Rough figures, taken from calculations and perturbed at random

Q: What does approximate r2SCAN meta-GGA give for H_i diffusion in MgO (-1 charge state)?
A: The energy barrier for three-dimensional migration is 0.88 eV.

Task: estimate the approximate r2SCAN meta-GGA result for Li_i diffusion in orthorhombic YF3 (+1 charge state).
Answer: migration energy along [0 1 0] 1.04 eV

Task: estimate the approximate HSE06 hybrid DFT result for Vac_Zn-mediated Ti_Zn diffusion in zinc blende ZnS (neutral).
Answer: energy barrier for three-dimensional migration 1.4 eV

Q: What does approximate HSE06 hybrid DFT give for H migration by the interstitial mechanism in HfZrO4 (Pc) (ordered ferroelectric, charge +1)?
A: The migration energy barrier Em parallel to the (0 1 0) plane is 1.24 eV.

Q: What does approximate r2SCAN meta-GGA give for Si migration by the vacancy mechanism in Ru (P63/mmc) (hcp, on Ru's site, paired with a vacancy of Ru)?
A: The energy barrier for three-dimensional migration is 2.27 eV.

Task: estimate the approximate r2SCAN meta-GGA result for C_i diffusion in Si (neutral).
Answer: energy barrier for three-dimensional migration 0.63 eV

Task: estimate the approximate r2SCAN meta-GGA result for Hf_i diffusion in garnet Y3Al5O12 (+2 charge state).
Answer: energy barrier for three-dimensional migration 2.4 eV

Q: What does approximate r2SCAN meta-GGA give for Ga_i diffusion in diamond-cubic C (+1 charge state)?
A: The migration energy along [0 1 1] is 3.65 eV.

Task: estimate the approximate r2SCAN meta-GGA result for Vac_B-mediated Ge_B diffusion in zinc blende BAs (-2 charge state).
Answer: energy barrier for three-dimensional migration 3.99 eV

Task: estimate the approximate r2SCAN meta-GGA result for Cl_i diffusion in wurtzite BeO (-1 charge state).
Answer: energy barrier for three-dimensional migration 2.16 eV

Task: estimate the approximate HSE06 hybrid DFT result for Cu_i diffusion in rutile SnO2 (+2 charge state, unpaired electrons: 1).
Answer: migration energy along [0 0 1] 0.16 eV

Task: estimate the approximate HSE06 hybrid DFT result for Ga migration by the interstitial mechanism in AlN (P63mc) (wurtzite, charge +1).
Answer: migration energy barrier Em parallel to the (0 0 1) plane 0.11 eV

Task: estimate the approximate r2SCAN meta-GGA result for Vac_Ta-mediated Si_Ta diffusion in WC-type TaN.
Answer: migration energy barrier Em parallel to the (0 0 1) plane 3.7 eV

Task: estimate the approximate r2SCAN meta-GGA result for Au migration by the interstitial mechanism in GaAs (F-43m) (zinc-blende, charge +1).
Answer: energy barrier for three-dimensional migration 0.14 eV

Task: estimate the approximate r2SCAN meta-GGA result for Na migration by the interstitial mechanism in SiGe (F-43m) (ordered zinc-blende, charge +1).
Answer: energy barrier for three-dimensional migration 0.68 eV

Task: estimate the approximate r2SCAN meta-GGA result for P_i diffusion in 3C-SiC (+1 charge state, unpaired electrons: 2) (remark: If the spin changes on the way, to 0 unpaired electrons, the barrier in HSE06 could be as low as 2.20 eV).
Answer: energy barrier for three-dimensional migration 2.3 eV

Task: estimate the approximate r2SCAN meta-GGA result for B_i diffusion in ordered crystalline InGaZnO4 (+3 charge state).
Answer: migration energy along [0 1 0] 1.58 eV

Q: What does approximate r2SCAN meta-GGA give for Hf_i diffusion in hexagonal La2O3 (+2 charge state, unpaired electrons: 2) (remark: The lowest form's or the saddle's largest moves, in the smaller cell and then in HSE06, add up to over 0.8 Å, so HSE06's value is less sure)?
A: The migration energy barrier Em parallel to the (0 0 1) plane is 1.68 eV.

Q: What does approximate r2SCAN meta-GGA give for Ar_i diffusion in tetragonal SnO (neutral) (remark: The lowest form's or the saddle's largest moves, in the smaller cell and then in HSE06, add up to over 0.8 Å, so HSE06's value is less sure)?
A: The migration energy barrier Em parallel to the (0 0 1) plane is 0.06 eV.

Q: What does approximate r2SCAN meta-GGA give for Br_i diffusion in ZnSe (+1 charge state)?
A: The energy barrier for three-dimensional migration is 0.12 eV.

Q: What does approximate r2SCAN meta-GGA give for Cl migration by the interstitial mechanism in CaF2 (Fm-3m) (fluorite-type, charge -1) (remark: In r2SCAN a form with the displaced host atom further from the guest, or the host further rearranged, lies up to 0.5 eV below the lowest compact form; The lowest form's or the saddle's largest moves, in the smaller cell and then in HSE06, add up to over 0.8 Å, so HSE06's value is less sure)?
A: The energy barrier for three-dimensional migration is 0.56 eV.

Q: What does approximate r2SCAN meta-GGA give for Vac_Ti-mediated Cr_Ti diffusion in hcp Ti?
A: The migration energy barrier Em parallel to the (0 0 1) plane is 0.25 eV.

Q: What does approximate r2SCAN meta-GGA give for Sb migration by the interstitial mechanism in WSe2 (P63/mmc) (bulk 2H, charge 0, unpaired electrons: 1) (remark: r2SCAN's barrier changed by -0.13 eV from the smaller supercell to the larger, so it may not be converged in the cell's size)?
A: The migration energy barrier Em parallel to the (0 0 1) plane is 0.44 eV.

Task: estimate the approximate HSE06 hybrid DFT result for Sn migration by the interstitial mechanism in Y2O3 (Ia-3) (bixbyite, charge +4).
Answer: energy barrier for three-dimensional migration 1.77 eV

Task: estimate the approximate HSE06 hybrid DFT result for La_i diffusion in rhombohedral YOF (+3 charge state) (remark: In r2SCAN the search met a form with two or more host atoms on other elements' sites, 3.7 eV under the path's top).
Answer: migration energy barrier Em parallel to the (0 0 1) plane 3.96 eV

Task: estimate the approximate r2SCAN meta-GGA result for Ti_i diffusion in GaN (+3 charge state, unpaired electrons: 1).
Answer: migration energy barrier Em parallel to the (0 0 1) plane 2.04 eV